Estimates from a network trained on simulations for real and hypothetical materials (not first-principles results).

We ran ML-hybrid DFT (HSE06) on FeCo3(PO4)6 (P1) and found that its predicted electronic band gap is 0.70 eV. We ran ML-DFT (r2SCAN) on a CaNiAl3(001) slab (Pnma) and found that its E_vac − EF is 3.27 eV. When AlP (100) on a Ba3MgNb2O9 (01-11) substrate, fit 3 is calculated with ML-r²SCAN+rVV10 with HSE06 band edges, the valence band lineup (film measured from the substrate) is 2.50 eV. When Cr2AlC (0001) on top of MoSe2 (0001) is calculated with ML-r²SCAN+rVV10 with HSE06 band edges (remark: this method failed a lab check), the ΦBn is 0.59 eV. When a ZnCdS (62.5% Zn)/AlPSb (25% Sb) heterostructure, pseudomorphic on AlAs0.4375P0.5625(110) is calculated with ML-HSE06 + SOC (remark: this method failed a lab check), the conduction band lineup (second layer measured from the first layer) is 0.05 eV. When amorphous Hf0.8Ta0.2O2.1 on GaN is calculated with ML-r²SCAN with hybrid band edges (remark: a learned potential made the glass; this method failed a lab check), the conduction band offset (insulator relative to the semiconductor) is 1.71 eV. When Be_B in B4SnS7 (Pc) is calculated with ML-hybrid DFT (HSE06) (remark: further charges may be stable), the ε(0/1-) − Ev is 0.29 eV. When SrV2(P2O7)2 (P-1) (at 300 K) is calculated with ML-r²SCAN+U, the lattice thermal conductivity κl in the absence of isotopic disorder is 2.57 W/mK. We ran ML-DFT (r2SCAN) on a Ti11VN12(012) slab (P1) and found that its E_surf is 1.60 J/m^2. When melt-quenched amorphous Te62Si15Se13Sb10 is calculated with ML-hybrid DFT (HSE06) (remark: a learned potential made the glass), the predicted band gap (tail states excluded) is 1.51 eV. We ran ML-r²SCAN+rVV10 on Cu2InSbO6 (Ibca) and found that its predicted electronic band gap is 1.20 eV. When a Pt10Ge3Se17(001) slab (P-1) is calculated with an ML model of the study of adsorption in HSE06 (starting from r²SCAN+rVV10's structures), the HSE06-calculated hydrogen adsorption energy ΔE_H is -0.10 eV. We ran ML-DFT (PBEsol) on Y5As2O2 (Imma) and found that its B0 is 87 GPa. When melt-quenched amorphous Se64S19Sb17 is calculated with ML-hybrid DFT (HSE06) (remark: a learned potential made the glass), the predicted band gap (tail states excluded) is 1.76 eV. When single-layer ZrS3 contacted by As (0001) is calculated with ML-r²SCAN+rVV10, the unrelaxed interfacial cleavage energy is 0.30 J/m^2. When In4Sb8Mo3Pt12Au6 (P1) is calculated with ML-DFT (r2SCAN), the formation enthalpy is -0.32 eV per atom. When Pt (100) on top of CdGeAs2 (101) is calculated with ML-r²SCAN+rVV10 with HSE06 band edges (remark: this method failed a lab check), the ΦBn is 0.28 eV. We ran ML-hybrid DFT (HSE06) on the (310) surface of MgSiO3 (Pm-3m) (from the bulk band edges) and found that its valence band maximum below the vacuum level is 7.65 eV. We ran ML-DFT (r2SCAN) on amorphous SiO2/HfO2 with a mixed-oxide dipole layer (50% Lu, 50% V) (remark: a learned potential made the glass; this method failed a lab check; the HfO2 is largely crystalline) and found that its shift in threshold voltage is -0.120 V. We ran ML-DFT (r2SCAN) on a Ba3Sn3N4(010) slab (C2/m) and found that its E_vac − EF is 2.85 eV. We ran ML-r²SCAN+U on SrAg2MnV2O8 (C2/c) and found that its formation enthalpy is -2.13 eV per atom. We ran ML-r²SCAN+rVV10 with HSE06 band edges on HfSe2 (0001) on a Cu2ZnSnS4 (100) substrate, fit 2 and found that its valence band lineup (film measured from the substrate) is 0.82 eV. We ran ML-r²SCAN+rVV10 on the (010) surface of Si12Bi6Te21P4Pt2 (Cmc21) and found that its valence band maximum below the vacuum level is 4.85 eV. When the a-Sm0.7Mg0.3O1.35–GaN interface is calculated with ML-r²SCAN with hybrid band edges (remark: a learned potential made the glass; this method failed a lab check; 4f levels left out), the conduction band offset (insulator relative to the semiconductor) is 1.24 eV. When an Ir2Si/CdS (10-10) stack is calculated with ML-DFT (r2SCAN), the interfacial energy γ is 1.24 J/m^2. We ran ML-r²SCAN+rVV10 on BaY2Se4 (Cmcm) and found that its predicted electronic band gap is 1.34 eV. We ran ML-DFT (r2SCAN) on La2Cu3Zn (Imm2) and found that its formation enthalpy is -0.21 eV per atom. When In6MoO12 (R-3) is calculated with ML-r²SCAN+rVV10, the predicted electronic band gap is 2.59 eV. We ran ML-r²SCAN+rVV10 on FrSr2Mg5Bi2Sb3 (Cmc2_1) and found that its valence-band hole effective mass is 0.54 m_e. When Zn2Au2O3 (P2_1/c) (at 300 K) is calculated with ML-DFT (r2SCAN), the lattice thermal conductivity κl in the absence of isotopic disorder is 4.4 W/mK. When single-layer WSSe (S side down) contacted by NiSi2 (111) is calculated with ML-r²SCAN+rVV10, the unrelaxed interfacial cleavage energy is 0.35 J/m^2. When Ba3Nb2O8 (0001) on a BaSi2O5 (100) substrate is calculated with ML-r²SCAN+rVV10 with HSE06 band edges, the valence band lineup (film measured from the substrate) is 0.52 eV.